Mn4ZrB2 [Cmmm, No. 65] by ML-r2SCAN => plasma frequency 3.2 eV
ordered MgSiSb0.5P1.5 [C2, No. 5] by ML-r2SCAN (remark: without LO-TO splitting) => highest optical phonon frequency at Γ 465 cm⁻¹
ordered Hf0.5Zr0.5MnSe3 [Fddd, No. 70], missing selenium atom by ML-HSE06 (remark: further charges may be stable) => (0/-) level relative to the valence band maximum 1.4 eV
BeMg2S3 [Fdd2, No. 43], vacancy-mediated magnesium self-diffusion, ion charge: 2, path: the easiest by ML-HSE06 on a learned potential's paths => migration barrier Em 0.6 eV
Cu (copper), germanium dissolved at low concentration by ML-r2SCAN => ΔH_sol (elemental solute reference) 0.1 eV
ordered GaSb0.5As0.5 [Pmn21, No. 31] by ML-r²SCAN+rVV10 => compression modulus 63 GPa
HgP2 [P43212, No. 96] by ML-r²SCAN, quasi-harmonic to first order => r²SCAN orientation-averaged coefficient of linear thermal expansion at 300 K 8 ppm/°C
tetragonal magnesium fluoride (101)/orthorhombic strontium carbonate (101) junction by ML-r²SCAN+rVV10 with HSE06 band edges => VBM of the film relative to the substrate -2.7 eV
monolayer GaS on 1T-TaSe2 by ML-r²SCAN+rVV10 => unrelaxed separation energy per unit area 0.3 J/m^2
Y5MgIn3 [P63/mcm], (20-23) surface by ML-r2SCAN => work function Φ 3.5 eV
TiGa2RbSbO8 [P42/m, No. 84] by ML-r2SCAN => CBM effective mass 1.0 m₀
W2Sr3O9 [C2/c, No. 15], lanthanum at the strontium position by ML-HSE06 (remark: further charges may be stable) => (+/0) level relative to the valence band maximum 3.8 eV
GaSb [F-43m], (100) surface, from the bulk band edges by ML-r2SCAN => ionization potential (IP) 4.5 eV
PdNi3CaB [Pmm2, No. 25], neutral missing palladium atom, Pd-rich regime by ML-r2SCAN => E_form 1.8 eV
N18H8Te6 [P21/c] by ML-r²SCAN+rVV10 => effective mass of holes 2.4 m₀
InTl4NbSe6 [C2/c, No. 15], beryllium at the indium position by ML-r²SCAN+rVV10 with HSE06 band edges (remark: further charges may be stable) => (0/-) level relative to the valence band maximum 0.1 eV
MoSc2Ba3O9 [P-3m1, No. 164] by ML-HSE06 => estimated band gap Eg 3.2 eV
SrMg5Ga3IrAu3 [Cmcm] by ML-r2SCAN => estimated band gap Eg 0.0 eV
amorphous Zr22.5Mg13.4La2.3O61.8 by ML-r²SCAN+rVV10 (remark: a learned potential made the glass) => E-modulus 131 GPa
La5PdIn4 [P4/mmm] by ML-r2SCAN => plasma frequency 3.1 eV
GaSc6Ge2 [Immm, No. 71] by ML-r2SCAN => plasma frequency 1.4 eV
CdCa7O8 [Fm-3m, No. 225] by ML-r²SCANh => formation energy per atom -3.0 eV per atom
Sr4As6O19 [I23, No. 197] by ML-r²SCAN, quasi-harmonic to first order => r²SCAN orientation-averaged coefficient of linear thermal expansion at 300 K 8 ppm/°C
Mn3Ga in contact with a-ZrO2 by ML-r2SCAN (remark: a learned potential made the glass; this method failed a lab check) => Φm,eff 4.2 eV
NbTaN2 [P63/mmc], (10-10) surface by ML-r2SCAN => work function Φ 4.2 eV
WCrO6 [C2/m, No. 12] by ML-r²SCAN+rVV10 => modulus of rigidity 38 GPa
cubic potassium hexachloroplatinate (111)/cubic cadmium telluride (111)B junction, fit 2 by ML-r²SCAN+rVV10 with HSE06 band edges => VBM of the film relative to the substrate -2.4 eV
CaCrO5P [C2/c, No. 15] by ML-HSE06 => ε_inf 3.4
ScNdK2O4 [R-3m, No. 166] by ML-r2SCAN => formation energy per atom -2.9 eV per atom
Ti5Ge3/diamond(100) interface by ML-r2SCAN => interfacial energy γ 3.4 J/m^2
Bi2MgCaBa [Cmc21, No. 36], T/K = 300 by ML-r²SCAN+rVV10 => isotopically pure κph 1.8 W/mK
V8Na2O21 [C2/m, No. 12] by ML-r2SCAN => effective mass of holes 5 m₀